These calculated values have been blurred a little, so none is exact

approximate HSE06 run on zircon, ZrSiO4, O vacancy next to one P atom in place of a host Si atom finished: binding energy (positive if they attract) (P_Si(-1) + v_O(0) → P_Si–v_O(-1)) = 1.27 eV
approximate HSE06 run on alpha-quartz GeO2, nearest-neighbour configuration of substitutional Y on the Ge site and Hf substituting for Ge (remark: Hf_Ge–Y_Ge(-1) is lower with its parts further apart; Y_Ge can rearrange into a lower defect) finished: complex binding energy for total charge -1 = -0.58 eV
approximate HSE06 run on ZB GaAs, single H interstitial immediately neighbouring the O-on-As substitution finished: energy gain upon O_As(+1) + H_i(-1) → O_As–H_i(0) = 1.73 eV
approximate HSE06 run on beta-Ga2O3 [C2/m], Sn_Ga-Ti_Ga pair finished: defect-pair binding energy for Sn_Ga(+1) + Ti_Ga(0) → Sn_Ga–Ti_Ga(+1) = -0.46 eV
approximate HSE06 run on monoclinic HfO2 [P21/c], nearest-neighbour configuration of Li at an interstitial site and Lu substituting for Hf finished: binding energy for Lu_Hf(-1) + Li_i(+1) → Lu_Hf–Li_i(0) = -0.14 eV
approximate HSE06 run on wurtzite AlN, Be at an Al site next to Si at an Al site finished: pair binding energy (Be_Al(-1) + Si_Al(+1) → Be_Al–Si_Al(0)) = 1.01 eV
approximate HSE06 run on bixbyite In2O3 [Ia-3], Ti on the In site next to a vacancy on the O site finished: binding energy of the complex formed via Ti_In(+1) + v_O(+2) → Ti_In–v_O(+3) = -0.11 eV
approximate HSE06 run on cubic Y2O3 [Ia-3], Al in place of one Y atom paired with a vacancy on the O site finished: binding energy (positive if they attract) (Al_Y(-1) + v_O(0) → Al_Y–v_O(-1)) = 0.31 eV